{"formula": "MgY2Se2S2", "sg": "#10", "xc": "ML-HSE06", "ε_inf": 5.67}
{"formula": "ordered ZnHg2SiTe0.75Se2.25S", "sg": "#62", "xc": "ML-r²SCAN", "r2SCAN electronic dielectric constant": 7.81}
{"formula": "Sc2GeAt2", "sg": "#54", "xc": "ML-r²SCAN", "r2SCAN electronic dielectric constant": 11.5}
{"formula": "GeSiTe3", "sg": "#14", "xc": "ML-r²SCAN", "r2SCAN electronic dielectric constant": 9.2}
{"formula": "Ti6SnGe2O18", "sg": "#12", "xc": "ML-HSE06", "ε_inf": 5.17}
{"formula": "LuCs3Np3F21", "sg": "Cmc21", "xc": "ML-PBE0", "ε_inf": 2.16}
{"formula": "lithium mercury indium telluride LiHg2InTe4", "sg": "#121", "xc": "ML-r²SCAN", "r2SCAN electronic dielectric constant": 9.4}
{"formula": "cesium sodium indium phosphide Cs2NaInP2", "sg": "#72", "xc": "ML-HSE06", "ε_inf": 6.00}
{"formula": "zinc hafnium oxide Zn2HfO4", "sg": "#12", "xc": "ML-HSE06", "ε_inf": 3.63}
{"formula": "CsNbO2F2", "sg": "Pmm2", "xc": "ML-HSE06", "ε_inf": 3.01}
{"formula": "Nb3Bi2Te5Se3I8", "sg": "#81", "xc": "ML-r²SCAN", "r2SCAN electronic dielectric constant": 8.1}
{"formula": "Be5Te3Se2", "sg": "I-4m2", "xc": "ML-r²SCAN", "r2SCAN electronic dielectric constant": 6.37}
{"formula": "ordered Sb2Te1.5S1.5", "sg": "#26", "xc": "ML-r2SCAN and r2SCAN+rVV10", "ε_inf": 19.4}
{"formula": "NaLiTa3Nb3O16", "sg": "Cc", "xc": "ML-r²SCAN", "r2SCAN electronic dielectric constant": 5.00}
{"formula": "sodium cadmium oxide Na4CdO3", "sg": "#9", "xc": "ML-HSE06", "ε_inf": 3.05}
{"formula": "VGa2CuBiN5", "sg": "#122", "xc": "ML-r²SCAN", "r2SCAN electronic dielectric constant": 11.1}